{"formula": "lithium in tantalum at 450 K", "xc": "ML-r2SCAN", "free energy of grain boundary segregation [eV]": -0.88}